Surrogate-model predictions

Task: estimate the ML-predicted r2SCAN+rVV10 result for Pm-3m ZrRu(100) on I-42m Cu2CdGeSe4(103) (remark: this method failed a lab check: work of separation).
Answer: separation work 3.17 J/m²

Task: estimate the ML-predicted r2SCAN+rVV10 result for orthorhombic BaPd(010) on top of cubic GaN(110) (remark: this method failed a lab check: work of separation).
Answer: separation work 1.5 J/m²

Q: What does ML-predicted r2SCAN+rVV10 give for cubic Cu3Au(100) on top of tetragonal MoO2(101)?
A: The separation work is 2.01 J/m².

Q: What does ML-predicted r2SCAN+rVV10 give for rutile IrO2(110) on top of cubic TiC(100)?
A: The separation work is 2.68 J/m².

Q: What does ML-predicted r2SCAN+rVV10 give for rhombohedral Zr3O(0001) on top of hexagonal NdGa2(0001)?
A: The separation work is 3.19 J/m².

Task: estimate the ML-predicted r2SCAN+rVV10 result for cubic LaSe(100) on top of orthorhombic Zn2SnO4(001) [spinel (100)] (remark: this method failed a lab check: work of separation).
Answer: separation work 2.16 J/m²

Task: estimate the ML-predicted r2SCAN+rVV10 result for α-MoGe2(101) on top of TiSi2(010) [Cmcm].
Answer: separation work 3.53 J/m²

Task: estimate the ML-predicted r2SCAN+rVV10 result for P-6m2 TaN(10-10) on I-4 BPO4(100) (remark: this method failed a lab check: work of separation).
Answer: separation work 0.38 J/m²

Task: estimate the ML-predicted r2SCAN+rVV10 result for hexagonal Sc5Si3(10-10) on top of orthorhombic LiC(101) (remark: this method failed a lab check: work of separation).
Answer: separation work 1.47 J/m²

Task: estimate the ML-predicted r2SCAN+rVV10 result for bcc V(100) on top of triclinic In4Sn3O12(001) (remark: this method failed a lab check: work of separation).
Answer: separation work 3.9 J/m²

Task: estimate the ML-predicted r2SCAN+rVV10 result for tetragonal Cu2ZnGeS4(001) on top of rhombohedral MoS2(0001).
Answer: separation work 0.37 J/m²

Q: What does ML-predicted r2SCAN+rVV10 give for tetragonal CoPt(101) on top of cubic Li2Se(111) (remark: this method failed a lab check: work of separation)?
A: The separation work is 0.82 J/m².

Task: estimate the ML-predicted r2SCAN+rVV10 result for Ni(111) on ZrO2-ended BaZrO3(001) (cubic perovskite structure) (remark: this method failed a lab check: a work of adhesion's change between two substrates).
Answer: ideal work of separation (W_sep) 1.53 J/m²

Task: estimate the ML-predicted r2SCAN+rVV10 result for Pa-3 PtAs2(100) on I-4 Cu2ZnGeTe4(001).
Answer: separation work 1.16 J/m²

Task: estimate the ML-predicted r2SCAN+rVV10 result for P4/mmm Sr2Nb5O9(001) on Pnma Ca2Si(100) (remark: this method failed a lab check: work of separation).
Answer: separation work 1.82 J/m²

Task: estimate the ML-predicted r2SCAN+rVV10 result for Fm-3m Rb2SnCl6(110) on Fd-3m ZnAl2S4(110).
Answer: separation work 0.3 J/m²